{"compound": "intermetallic Rh₃PtZn₄", "space_group": "#139", "method": "ML-r2SCAN meta-GGA", "minimum plasma frequency [eV]": 6.00}
{"compound": "scandium strontium niobium oxide (ScSrNb₂O₆)", "space_group": "#123", "method": "ML-r2SCAN meta-GGA", "ρ × λ (best axis) [×10⁻¹⁶ Ω m²]": 16.2}
{"compound": "rubidium potassium sodium arsenide (RbKNaAs)", "space_group": "#164", "method": "ML-r2SCAN+SOC", "linear spin-splitting coefficient for holes [eV Å]": 0.0000}
{"compound": "intermetallic LaAlZn₁₃Ag₈", "space_group": "#139", "method": "ML-r2SCAN meta-GGA", "interband imaginary permittivity ε″ at 0.75 eV": 84}
{"compound": "bismuth copper indium oxide (Bi₂CuInO₆)", "space_group": "#2", "method": "ML-r2SCAN+rVV10", "magnetic polarization J [T]": 0.001}
{"compound": "iron silicide (FeSi₃)", "space_group": "#136", "method": "ML-r2SCAN meta-GGA", "elastic constant C11 [GPa]": 297}
{"compound": "AgTlSeS", "space_group": "#24", "method": "ML-r2SCAN+rVV10", "B/G ratio": 4.36}
{"compound": "LiGeSeS", "space_group": "#2", "method": "ML-r2SCAN meta-GGA", "highest zone-center longitudinal optical phonon frequency [cm⁻¹]": 413}